Neither calculated nor measured, every value below is a machine-learned model's estimate of what the named method would find. Some random noise has been added.

Property: defect-pair binding energy; system: one Co atom in place of a host Zn atom as a nearest neighbour of substitutional La on the Zn site in ZnO (remark: all defects neutral); estimated HSE06 value: about 1.0 eV.
This section concerns a defect pair in zinc-blende CdTe with Mn on the Cd sublattice next to Cl occupying one Te site, whose defect binding energy (pair and separate parts all uncharged, positive means bound) in estimated HSE06 is 0.4 eV.
We report the estimated HSE06 neutral-pair binding energy (positive when the pair is more stable than its separate neutral parts) for In occupying one Ga site in the first coordination shell of one Pd atom in place of a host Ga atom in GaP (F-43m) as 0.20 eV.
The estimated HSE06 result for the neutral-pair binding energy (positive when the pair is more stable than its separate neutral parts) of the 1NN complex of the Co_i defect with one Hf atom in an interstitial position in CdTe is 1.97 eV.
The predicted pair binding energy (neutral charge states, negative if unbound) for the Cl interstitial directly beside Al at an interstitial site in InP, using estimated HSE06, is about 1.43 eV.
The estimated HSE06 value of the neutral binding energy (referenced to the two isolated neutral defects, positive if pairing is favoured) for a defect pair in bixbyite Sc2O3 with the Bi-on-O substitution next to the Mo interstitial is about 3.0 eV.
For a complex of the Cl_O substitutional defect and Ti substituting for Al at nearest-neighbour separation in LaAlO3 (R-3c), the pair binding energy (energy of the isolated neutral defects minus that of the neutral pair) at the estimated HSE06 level of theory is about 0.33 eV.
Using estimated HSE06, we find that the pairing energy (isolated neutral defects minus neutral pair, positive if bound) for the W interstitial as a nearest neighbour of one Ag atom in an interstitial position in InGaZnO4 is -0.1 eV.
Note on one Br atom in place of a host O atom and substitutional Nb on the Zr site in adjacent positions in the ZrSiO4 lattice: neutral-state binding energy with estimated HSE06 is 0.88 eV.
[estimated HSE06] The defect-defect binding energy for interstitial Cr immediately neighbouring the H-on-O substitution in SiO2 (P3221) (remark: all defects neutral) is 2.94 eV.
The binding energy (drop in energy from two distant neutral defects to one neutral pair) for an empty S lattice site in the first coordination shell of Ge substituting for Mo in monolayer MoS2, according to estimated HSE06, is 2.4 eV.
The estimated HSE06 pair binding energy (energy of the isolated neutral defects minus that of the neutral pair) for a single C interstitial and the Ba-on-Zr substitution on neighbouring sites in ZrO2 (P21/c) is about 2.6 eV.
The estimated HSE06 pair binding energy (energy of the isolated neutral defects minus that of the neutral pair) for a pair of adjacent defects in HfZrO4 (Pc) comprising one Mn atom in an interstitial position and Ta occupying one Hf site is 0.92 eV.
The entry for one F atom in place of a host O atom paired with one Te atom in place of a host O atom at nearest-neighbour distance in rutile SnO2 records the estimated HSE06 neutral-pair binding energy (positive when the pair is more stable than its separate neutral parts) as 0.0 eV.
Question: For the nearest-neighbour configuration of the V_O defect and Ti at an interstitial site in rhombohedral LaAlO3, what is the pairing energy (isolated neutral defects minus neutral pair, positive if bound) in estimated HSE06? Answer: 1.9 eV.
The predicted pairwise binding energy for substitutional Y on the Al site next to the Zn-on-Al substitution in Al2O3 (C2/m) (remark: all defects neutral), using estimated HSE06, is about 0.82 eV.
[estimated HSE06] The pair binding energy (energy of the isolated neutral defects minus that of the neutral pair) for a defect pair in InGaZnO4 with an empty O lattice site next to Y substituting for Zn is about -0.89 eV.
